Machine-learning estimates for real and hypothetical materials

At the ML-r²SCAN+rVV10 level, BL Bi2Te2S (remark: this method failed a lab check) shows a separation work of 0.289 J/m2.
At the ML-r²SCAN+rVV10 level, bilayer MnPS4 (remark: this method failed a lab check) shows a separation work of 0.256 J/m2.
According to ML-r²SCAN+rVV10, BL TaOsTe4 (remark: this method failed a lab check) has a separation work of 0.364 J/m2.
At the ML-r²SCAN+rVV10 level, BL FePS3 (remark: this method failed a lab check) shows a separation work of 0.269 J/m2.